Machine-learning estimates, not calculations

Formula  Space group  System  Functional  Remark  Result
w-aluminum nitride  -  Cl-Zr pair (Cl_N–Zr_Al)  ML-HSE  shallow levels aren't counted  double donor level (2+/+) above Ev 3.7 eV
monoclinic zirconia  -  In-Y pair (In_Zr–Y_Zr)  ML-predicted HSE  shallow levels aren't counted  transition level (0/2-) above Ev 1.17 eV
anatase (titanium dioxide)  -  B-Li pair (B_Ti–Li_Ti)  ML-predicted HSE  shallow levels aren't counted  double acceptor level (-/2-) above Ev 1.43 eV
cuprite cuprous oxide  -  Ta-Y pair (Ta_Cu–Y_Cu)  estimated HSE  shallow levels aren't counted  transition level (4+/3+) above Ev 0.27 eV
cubic gallium phosphide  -  Be-vacancy pair (Be_Ga–Va_P)  ML-estimated HSE  shallow levels aren't counted  double acceptor level (-/2-) above Ev 1.73 eV
HfO2  Pca21  La on Hf's site next to W on Hf's site  estimated HSE  shallow levels aren't counted  transition level (4-/5-) above Ev 5.52 eV
rhombohedral LaAlO3  R-3c  Sc on Al's site next to a vacancy of Al  ML-HSE  shallow levels aren't counted  transition level (0/3-) above Ev 1.12 eV
alpha-quartz germanium dioxide  -  Cd-F pair (Cd_Ge–F_O)  ML-predicted HSE  shallow levels aren't counted  donor level (+/0) above Ev 1.09 eV
2H-tungsten diselenide  -  Ga-Co pair (Ga_W–Co_i)  estimated HSE  shallow levels aren't counted  acceptor level (0/-) above Ev 0.23 eV
IGZO  P2/m  La-Co pair (La_Ga–Co_i), an ordered alloy  ML-predicted HSE  shallow levels aren't counted  triple donor level (3+/2+) above Ev 0.33 eV
theta-Al2O3  C2/m  P on O's site next to Zr on Al's site  ML-estimated HSE  shallow levels aren't counted  donor level (+/0) above Ev 2.33 eV
hexagonal boron nitride  -  Ti-O pair (Ti_B–O_i)  ML-HSE  shallow levels aren't counted  transition level (+/-) above Ev 2.1 eV
4H-silicon carbide  P63mc  F-Fe pair (F_C–Fe_i)  ML-predicted HSE  shallow levels aren't counted  double donor level (2+/+) above Ev 1.4 eV
ordered Hf0.5Zr0.5O2  Pc  Si-C pair (Si_Hf–C_i), an ordered alloy  ML-predicted HSE  shallow levels aren't counted  transition level (2+/0) above Ev 3.36 eV
magnesium oxide  Fm-3m  Na-Mn pair (Na_Mg–Mn_i)  surrogate HSE  shallow levels aren't counted  donor level (+/0) above Ev 3.6 eV
alpha-gallium nitride  -  Sc-W pair (Sc_Ga–W_Ga)  ML-predicted HSE  shallow levels aren't counted  triple donor level (3+/2+) above Ev 1.21 eV
beta-Si3N4  P63/m  Na on Si's site next to Ta on Si's site  ML-HSE  shallow levels aren't counted  acceptor level (0/-) above Ev 1.75 eV
diamond cubic silicon  -  Au-Na pair (Au_Si–Na_Si)  ML-estimated HSE  shallow levels aren't counted  double acceptor level (-/2-) above Ev 1.08 eV
α-quartz SiO2  P3221  P on Si's site next to interstitial Cu  ML-HSE  shallow levels aren't counted  transition level (0/2-) above Ev 7.15 eV
cubic gallium arsenide  -  Te-C pair (Te_As–C_i)  estimated HSE  shallow levels aren't counted  donor level (+/0) above Ev 0.73 eV
beta-gallium oxide  C2/m  C-Re pair (C_Ga–Re_Ga)  estimated HSE  shallow levels aren't counted  donor level (+/0) above Ev 4.11 eV
CuAu-I ordered In0.5Ga0.5As  -  S-Zr pair (S_As–Zr_In), an ordered alloy  ML-HSE  shallow levels aren't counted  transition level (2+/0) above Ev 0.51 eV
ZrSiO4  I41/amd  Y on Zr's site next to interstitial Mn  ML-estimated HSE  shallow levels aren't counted  acceptor level (0/-) above Ev 4.77 eV
zinc-blende Si0.5Ge0.5  F-43m  B-Ca pair (B_Ge–Ca_Si), an ordered alloy  surrogate HSE  shallow levels aren't counted  double acceptor level (-/2-) above Ev 0.72 eV